Rough figures, taken from calculations and perturbed at random

SiC in P63mc, Ru interstitial, q = 0, 4H; approximate r2SCAN; hopping barrier for long-range diffusion (within the (0 0 1) plane): 1.79 eV